Estimates, from a fitted model

ML-estimated Debye temperature [kelvin]
Ir$_{4}$Ca$_{3}$P$_{4}$ 287
CrGaRu2 437
Mn$_{2.66}$Pd$_{0.2}$Pt$_{4.8}$B$_{2}$ 272
Rh$_{3}$In$_{2}$O$_{2}$ 324
ZnAlSr$_{4}$ 191
FeSrS$_{2}$ (space group P2$_{1}$/c, no. 14) 285
PScSi 551
P0.8Sb0.2 281
CsAu$_{2}$S$_{2}$ 108
Pd$_{2}$Al$_{2}$La 217
Ta$_{0.81}$Mo$_{0.19}$ 280
Rb6Zn5B2SeS10 209
SrCrNiO4 410
CuFe$_{2}$Ca$_{2}$As$_{2}$O$_{2}$ 292
CrAs1.97Sb0.03 420
DyAsPd 264